Surrogate-model predictions

estimated HSE06 run on ZrSiO4 (I41/amd), interstitial Be beside Y at a Zr site (remark: shallow levels aren't counted) finished: transition level for +1/-1 relative to the VBM = 5.3 eV
surrogate HSE06 run on HfO2 (Pca21), Co_i-Hf_i complex (remark: shallow levels aren't counted) finished: -3/-4 level, VBM-referenced = 5.99 eV
ML-estimated HSE06 run on theta-Al2O3, extra H atom between lattice sites adjacent to P on the Al sublattice (remark: shallow levels aren't counted) finished: transition level for -1/-3 relative to the VBM = 6.29 eV
estimated HSE06 run on 3C-SiC, 1NN complex of the P_Si substitutional defect with Cr at a site normally held by C (remark: shallow levels aren't counted) finished: position of the +2/+1 level above the VBM = 0.82 eV
ML-HSE06 run on HfZrO4 (Pc), Li_Zr-Na_Zr pair, an ordered alloy (remark: shallow levels aren't counted) finished: transition level above valence band (-2/-4) = 1.98 eV
ML-predicted HSE06 run on anatase TiO2, Cu on Ti's site next to interstitial Mn (remark: shallow levels aren't counted) finished: 0/-1 charge-state transition energy above the VBM = 2.39 eV
ML-HSE06 run on hexagonal La2O3, C_La-F_O pair (remark: shallow levels aren't counted) finished: transition level for -2/-4 relative to the VBM = 4.19 eV
ML-predicted HSE06 run on InGaZnO4 (P2/m), La occupying one Zn site with Mg occupying one In site as its nearest neighbour, an ordered alloy (remark: shallow levels aren't counted) finished: ε(+1/0) above the valence band maximum = 0.2 eV